Estimates for ideal, clean interfaces

formula	method	remark	work of separation per unit area [J/m²]
K3As(0001)/MgCl2(0001)	ML-predicted r2SCAN+rVV10	-	0.2
TaAs(101)/ε-GaSe(0001)	ML-predicted r2SCAN+rVV10	this method failed a lab check: work of separation	0.25